Ti5Te4(110) (I4/m) on top of ZnTe(110) (F-43m); ML-r2SCAN+rVV10 with HSE06 band edges (remark: this method failed a lab check); barrier height ΦBn 0.9 eV
P6422 TaSi2(10-10) on C2/c BiVO4(010); ML-r2SCAN+rVV10 with HSE06 band edges (remark: this method failed a lab check); barrier height ΦBn 0.3 eV
Nb3Pt(100) (Pm-3n) on top of BN(111)B (F-43m); ML-r2SCAN+rVV10 with HSE06 band edges (remark: this method failed a lab check); barrier height ΦBn 3.5 eV
La(0001) (P63/mmc) on top of BaZnOS(010) (Cmcm); ML-r2SCAN+rVV10 with HSE06 band edges (remark: this method failed a lab check); barrier height ΦBn 0.3 eV